# A fitted model's guesses for materials that may not exist (not calculations)

* ZnO (zinc oxide) (No. 225), native O interstitial: an ML model of the study of a defect (r2SCAN, against HSE06's band edges) (remark: further charges may be stable) defect's formation energy in mid-gap, under the growth that favours it 3.2 eV
* As5Co5Ta4 (No. 82), O atom occupying an As lattice site, growth conditions most conducive to defect formation: ML-r2SCAN with HSE06 band edges (remark: further charges may be stable) formation energy with Fermi level in mid gap 5.2 eV
* Mg2S4Si (No. 62), F atom occupying a S lattice site, growth conditions most conducive to defect formation: ML-r2SCAN with HSE06 band edges (remark: further charges may be stable) formation energy with Fermi level in mid gap 1.4 eV
* Ce2O10Si3Sr (No. 2), Sr on the Ce site, growth conditions most conducive to defect formation: ML-r2SCAN with HSE06 band edges (remark: further charges may be stable) formation energy with Fermi level in mid gap 0.5 eV